{"formula": "P63/mmc Nb4AlC3(0001) on P42/mnm Ti2N(210)", "xc": "ML-r2SCAN+rVV10", "interfacial contact potential [eV]": 0.6}
{"formula": "tin(101)/dicobalt boride (101) interface", "xc": "ML-r2SCAN+rVV10", "interfacial contact potential [eV]": -0.3}
{"formula": "Fm-3m Pt(100) on Fm-3m HoTe(100)", "xc": "ML-r2SCAN+rVV10", "interfacial contact potential [eV]": 2.5}
{"formula": "Ta3Al2C(100)/aluminum(111) interface", "xc": "ML-r2SCAN+rVV10", "interfacial contact potential [eV]": 0.1}
{"formula": "YCu5(0001)/copper(110) interface, fit 4", "xc": "ML-r2SCAN+rVV10", "interfacial contact potential [eV]": -0.1}
{"formula": "Ti3InN(100)/rhenium(0001) interface", "xc": "ML-r2SCAN+rVV10", "interfacial contact potential [eV]": -1.3}
{"formula": "SrSn(010)/palladium(110) interface, fit 3", "xc": "ML-r2SCAN+rVV10", "interfacial contact potential [eV]": -2.8}
{"formula": "niobium carbide (100)/Pd3S(110) interface", "xc": "ML-r2SCAN+rVV10", "interfacial contact potential [eV]": -1.4}
{"formula": "Pbcn V2C(110) on R-3m Y2C(0001)", "xc": "ML-r2SCAN+rVV10", "interfacial contact potential [eV]": -0.2}
{"formula": "indium(001)/hafnium diboride (0001) interface", "xc": "ML-r2SCAN+rVV10", "interfacial contact potential [eV]": -0.9}
{"formula": "platinum manganese (110)/tungsten carbide (10-11) interface, fit 4", "xc": "ML-r2SCAN+rVV10", "interfacial contact potential [eV]": 0.3}
{"formula": "tin(110)/SrMg(100) interface", "xc": "ML-r2SCAN+rVV10", "interfacial contact potential [eV]": 1.3}
{"formula": "silver(111)/iron(110) interface", "xc": "ML-r2SCAN+rVV10", "interfacial contact potential [eV]": -0.5}
{"formula": "CaAg(010)/cobalt disilicide (111) interface", "xc": "ML-r2SCAN+rVV10", "interfacial contact potential [eV]": -2.5}
{"formula": "silicon ditelluride (01-11)/HoRh(111) interface", "xc": "ML-r2SCAN+rVV10", "interfacial contact potential [eV]": 0.9}
{"formula": "diniobium carbide (100)/NbPd3(112) interface", "xc": "ML-r2SCAN+rVV10", "interfacial contact potential [eV]": -1.3}